Values estimated by a neural network for materials that may not exist (not first-principles results).

ML-DFT (r2SCAN) gives K2U4W4S25 in C2/c a hole effective mass of 10.7 m₀. ML-r²SCAN+rVV10 gives amorphous P0.06Se0.59S0.35 (remark: a learned potential made the glass) an E of 10.7 GPa. ML-DFT (r2SCAN) predicts that Al2TiO5 in P21/c (at 300 K) has an isotopically pure lattice thermal conductivity of 10.3 W/m-K. ML-r²SCAN+rVV10 with HSE06 band edges predicts that monolayer PdSe2 on CoSi2(111) (remark: this method failed a lab check) has a Schottky barrier to the conduction band of 1.02 eV. ML-r²SCAN+rVV10, without spin-orbit coupling, over all directions gives RbSbSeS in P-1 an electron effective mass m* of 0.66 m₀. ML-r²SCAN+rVV10 gives In5LiP4Te2(11-20) surface in R3m a specific surface energy of 0.66 J m-2. ML-DFT (r2SCAN) gives Sc3PdGe3 in C2/m a B0 of 109 GPa. ML-DFT (r2SCAN) predicts that Zr3TiO8 in I-42m has an ε_inf of 5.24. ML-r²SCAN+rVV10 with HSE06 band edges gives lithium substituting for strontium in LaSrSbTe in R3m (at the chemical potential limit most favorable to the defect) (remark: further charges may be stable) a formation energy for EF in the middle of the band gap of 0.91 eV. ML-DFT (r2SCAN) predicts that Pd2CsF5 in Imma (temperature: 300 K) has an isotopically pure lattice thermal conductivity of 1.07 W/m-K. ML-r²SCAN and r²SCAN+rVV10 predicts that huangite (CaAl6S4O28H12) has an ε_inf of 2.57. ML-DFT (r2SCAN) predicts that a neutral gold monovacancy in Cr8P8Au7O in P-62m (μ_Au at the Au-rich limit) has a defect formation energy of 0.36 eV. ML-hybrid DFT (HSE06) predicts that Ag4Ga2InBS8 in I4/mmm has an εs of 11.1. ML-r²SCAN+U predicts that Sr9O10(011) surface in P-1 (from the bulk band edges) has an ionisation energy of 3.67 eV. ML-DFT (r2SCAN) predicts that sulfur dissolved at low concentration in aluminium (Al) in P63/mmc has a ΔH_sol (elemental solute reference) of 0.77 eV. ML-DFT (r2SCAN) predicts that Sn2Pd3Ge3P6 in I-43m has a shear elastic modulus of 49.0 GPa.